Machine-learning estimates, not calculations

According to ML-predicted r2SCAN+rVV10, a Fm3̄m platinum (110)/Pnma SRO (100) junction has a work of separation of 2.83 J/m². At the ML-predicted r2SCAN+rVV10 level, an I4/mmm NbGa₃ (001)/P6₃/mmc ruthenium (101̄1) junction shows a work of separation of 4.82 J/m². At the ML-predicted r2SCAN+rVV10 level, R-3m Pt3Te4(0001) on P213 PdGa(100) shows a work of separation of 1.07 J/m². At the ML-predicted r2SCAN+rVV10 level, I4/mcm Ta5Si3(110) on Pm-3m MgAu(100) shows a work of separation of 3.09 J/m². At the ML-predicted r2SCAN+rVV10 level, a R3̄m potassium lutetium sulfide (101̄4)/P6₃/mmc BaAgP (112̄0) junction shows a work of separation of 0.7 J/m². At the ML-predicted r2SCAN+rVV10 level, a Fm3̄m lanthanum (111)/P6₃/m silicon nitride (0001) junction (remark: this method failed a lab check: work of separation) shows a work of separation of 3.61 J/m². According to ML-predicted r2SCAN+rVV10, Fm-3m Cu(111) on Pnma HfSi(001) has a work of separation of 2.86 J/m². At the ML-predicted r2SCAN+rVV10 level, a P2₁/m zirconium tritelluride (101̄)/P6₃/mmc manganese antimonide (101̄0) junction shows a work of separation of 0.95 J/m². At the ML-predicted r2SCAN+rVV10 level, a Pm3̄m ScPt₃ (100)/P6/mmm titanium diboride (101̄1) junction shows a work of separation of 4.18 J/m². At the ML-predicted r2SCAN+rVV10 level, Fm-3m Au(110) on P21/c Bi2O3(010) (remark: this method failed a lab check: work of separation) shows a work of separation of 0.68 J/m². At the ML-predicted r2SCAN+rVV10 level, a Fm3̄m scandium antimonide (100)/P6/mmm ytterbium disilicide (101̄1) junction shows a work of separation of 1.06 J/m². According to ML-predicted r2SCAN+rVV10, a Cmcm YGe (010)/Fddd scandium(III) selenide (001) junction (remark: this method failed a lab check: work of separation) has a work of separation of 1.23 J/m².